ML estimates for possibly hypothetical materials:

Calculations on orthorhombic V4GeSi7 (space group I2_12_12_1) with ML-DFT-r2SCAN yield an average linear thermal expansion coefficient at 300 K of 8.6 10⁻⁶/K.
With ML-DFT-r2SCAN, we obtain for triclinic Y9Zr6In3N20 (space group P1) an average linear thermal expansion coefficient at 300 K of 7.7 10⁻⁶/K.
With ML-r2SCAN, quasi-harmonic to first order, we obtain for orthorhombic MgSiN2 (space group Pna2_1) a mean linear thermal expansion coefficient at 300 K from r2SCAN of 3.8 10⁻⁶/K.
Calculations on pyrochlore Tm2Sn2O7 with ML-r2SCAN, quasi-harmonic to first order yield a mean linear thermal expansion coefficient at 300 K from r2SCAN of 9.0 10⁻⁶/K.
With ML-r2SCAN, quasi-harmonic to first order, we obtain for monoclinic Pd4Pt3 (space group C2/m) a mean linear thermal expansion coefficient at 300 K from r2SCAN of 10.8 10⁻⁶/K.
Calculations on orthorhombic Mg2Ta3Be2Co7B7 (space group Fmmm) with ML-DFT-r2SCAN yield an average linear thermal expansion coefficient at 300 K of 7.4 10⁻⁶/K.
Calculations on tetragonal NaPd2Ag (space group I4/mmm) with ML-r2SCAN, quasi-harmonic to first order yield a mean linear thermal expansion coefficient at 300 K from r2SCAN of 20.0 10⁻⁶/K.
Calculations on trigonal CuW8N12 (space group P312) with ML-r2SCAN, quasi-harmonic to first order yield a mean linear thermal expansion coefficient at 300 K from r2SCAN of 5.3 10⁻⁶/K.
With ML-r2SCAN, quasi-harmonic to first order, we obtain for monoclinic RbCe3HgO7 (space group C2/m) a mean linear thermal expansion coefficient at 300 K from r2SCAN of 11.3 10⁻⁶/K.
Calculations on CePuGe2Te4O4 (space group Cmm2) with ML-DFT-r2SCAN yield an average linear thermal expansion coefficient at 300 K of 12.7 10⁻⁶/K.
With ML-r2SCAN, quasi-harmonic to first order, we obtain for MnLi3 (space group Pm-3m) a mean linear thermal expansion coefficient at 300 K from r2SCAN of 32.0 10⁻⁶/K.
Calculations on hexagonal Nb2SiC (space group P6_3/mmc) with ML-DFT-r2SCAN yield an average linear thermal expansion coefficient at 300 K of 6.2 10⁻⁶/K.
Calculations on Zn2Ga3Co3Au3 (space group C2/m) with ML-r2SCAN, quasi-harmonic to first order yield a mean linear thermal expansion coefficient at 300 K from r2SCAN of 16.4 10⁻⁶/K.
With ML-DFT-r2SCAN, we obtain for monoclinic Ba6Ge2NH (space group P2_1/c) an average linear thermal expansion coefficient at 300 K of 16.4 10⁻⁶/K.
With ML-DFT-r2SCAN, we obtain for monoclinic Ag5In3 (space group C2/c) an average linear thermal expansion coefficient at 300 K of 22.8 10⁻⁶/K.
With ML-r2SCAN, quasi-harmonic to first order, we obtain for La6Ni6P17 (space group I-43m) a mean linear thermal expansion coefficient at 300 K from r2SCAN of 8.6 10⁻⁶/K.
With ML-r2SCAN, quasi-harmonic to first order, we obtain for hexagonal V3Au2N2 (space group P6_3/mmc) a mean linear thermal expansion coefficient at 300 K from r2SCAN of 10.1 10⁻⁶/K.
With ML-DFT-r2SCAN, we obtain for rhombohedral AgYO2 (space group R-3m) an average linear thermal expansion coefficient at 300 K of 3.5 10⁻⁶/K.
Calculations on Cd4CuAgAt2O12 (space group P4mm) with ML-r2SCAN, quasi-harmonic to first order yield a mean linear thermal expansion coefficient at 300 K from r2SCAN of 8.2 10⁻⁶/K.
Calculations on stannite Cu2ZnSnSe4 with ML-DFT-r2SCAN yield an average linear thermal expansion coefficient at 300 K of 9.8 10⁻⁶/K.
With ML-DFT-r2SCAN, we obtain for trigonal Ge3TiO8 (space group P3_221) an average linear thermal expansion coefficient at 300 K of 8.7 10⁻⁶/K.
Calculations on triclinic BiRu2O5 (space group P-1) with ML-r2SCAN, quasi-harmonic to first order yield a mean linear thermal expansion coefficient at 300 K from r2SCAN of 6.2 10⁻⁶/K.
Calculations on orthorhombic La2AlSn (space group Amm2) with ML-r2SCAN, quasi-harmonic to first order yield a mean linear thermal expansion coefficient at 300 K from r2SCAN of 10.9 10⁻⁶/K.
With ML-r2SCAN, quasi-harmonic to first order, we obtain for monoclinic SrMo2O5 (space group C2/m) a mean linear thermal expansion coefficient at 300 K from r2SCAN of 6.6 10⁻⁶/K.
Calculations on hexagonal Y3FeO (space group P6_3cm) with ML-r2SCAN, quasi-harmonic to first order yield a mean linear thermal expansion coefficient at 300 K from r2SCAN of 10.9 10⁻⁶/K.
With ML-DFT-r2SCAN, we obtain for YCuS2 (space group Pnma) an average linear thermal expansion coefficient at 300 K of 11.4 10⁻⁶/K.
With ML-r2SCAN, quasi-harmonic to first order, we obtain for orthorhombic ZrSn2O6 (space group Cmmm) a mean linear thermal expansion coefficient at 300 K from r2SCAN of 3.3 10⁻⁶/K.
Calculations on orthorhombic Ti12Al3Si (space group Pmmm) with ML-DFT-r2SCAN yield an average linear thermal expansion coefficient at 300 K of 8.4 10⁻⁶/K.
With ML-r2SCAN, quasi-harmonic to first order, we obtain for monoclinic Ba6B8Rh6AuS (space group P2_1/m) a mean linear thermal expansion coefficient at 300 K from r2SCAN of 9.9 10⁻⁶/K.
With ML-r2SCAN, quasi-harmonic to first order, we obtain for cubic Ca3AlN (space group Pm-3m) a mean linear thermal expansion coefficient at 300 K from r2SCAN of 13.3 10⁻⁶/K.
Calculations on orthorhombic BiIrO3 (space group Pnma) with ML-r2SCAN, quasi-harmonic to first order yield a mean linear thermal expansion coefficient at 300 K from r2SCAN of 7.0 10⁻⁶/K.
Calculations on monoclinic In2Ga2Sn (space group C2/m) with ML-r2SCAN, quasi-harmonic to first order yield a mean linear thermal expansion coefficient at 300 K from r2SCAN of 21.5 10⁻⁶/K.